Predictions of a model fitted to DFT (not first-principles results)

SnSe15 in P-1 | ML-r2SCAN | mean electron mass 0.57 m_e